Task: estimate the ML-r2SCAN+rVV10 result for Fe2Nb3Li3K15Se19 (P-1).
Answer: shear modulus 9 GPa

Task: estimate the ML-DFT (r2SCAN) result for CaGaN3 (R-3m).
Answer: shear modulus 41 GPa

Q: What does ML-DFT (r2SCAN) give for Mn3AlF9·H2O (P-1)?
A: The shear modulus is 31 GPa.

Q: What does ML-DFT (r2SCAN) give for Sc15Y5Sb16S4 (Pmc21)?
A: The shear modulus is 44 GPa.

Q: What does ML-r2SCAN+rVV10 give for ZnRhCa2N (P4/mmm)?
A: The shear modulus is 47 GPa.

Task: estimate the ML-DFT (r2SCAN) result for PtIrCaSi2 (P4/nmm).
Answer: shear modulus 65 GPa

Task: estimate the ML-r2SCAN+rVV10 result for NpCa2Rb2O6 (Cmcm).
Answer: shear modulus 37 GPa

Task: estimate the ML-DFT (r2SCAN) result for W3Ti2As4 (Cm).
Answer: shear modulus 86 GPa

Q: What does ML-DFT (r2SCAN) give for H2NiAl4Ge2 (I4/mmm)?
A: The shear modulus is 37 GPa.

Task: estimate the ML-DFT (r2SCAN) result for Au3Pt2Pd8Ca8O (C2/m).
Answer: shear modulus 32 GPa

Q: What does ML-DFT (r2SCAN) give for NbFe3Ge6Ru3 (Cmmm)?
A: The shear modulus is 76 GPa.

Task: estimate the ML-DFT (PBEsol) result for Cr3Sr2O7 (C2/m).
Answer: shear modulus 62 GPa

Task: estimate the ML-DFT (r2SCAN) result for potassium neodymium tetraphosphate (KNdP4O12) (C2/c).
Answer: shear modulus 28 GPa

Q: What does ML-DFT (r2SCAN) give for Ni2Pt5Ga4Au (R3)?
A: The shear modulus is 50 GPa.

Task: estimate the ML-r2SCAN+rVV10 result for Ga11RhO18 (P3).
Answer: shear modulus 97 GPa

Task: estimate the ML-DFT (r2SCAN) result for Mg4CuLi4O12 (Pc).
Answer: shear modulus 61 GPa